# Output of a DFT surrogate for real and hypothetical materials (not simulated directly)

Crystal & Symmetry & System & Method & Heat of solution from its element [eV] \\
\hline
hexagonal titanium & P63/mmc & dilute Ni impurity & ML-r²SCAN & 0.26 \\
fcc palladium & - & dilute Mn impurity & ML-r²SCAN & -1.64 \\